Surrogate-model predictions

[ML-estimated HSE06] monoclinic HfO2, Nb substituting for Hf and an interstitial Li atom side by side: binding energy (positive if they attract) (between neutral defects) = 1.45 eV
[surrogate HSE06] β-Ga2O3, I on O's site next to Mo on Ga's site: binding energy (positive if they attract) (between neutral defects) = 0.2 eV
[estimated HSE06] monoclinic ZrO2 (P21/c), complex of aluminum at a zirconium site and copper substituting for zirconium: reaction energy gain for Al_Zr(-1) + Cu_Zr(0) → Al_Zr–Cu_Zr(-1) = 1.07 eV
[ML-estimated r2SCAN] ZnO (P63mc), Ga migration by the interstitial mechanism, wurtzite, charge +1: long-range migration barrier = 0.83 eV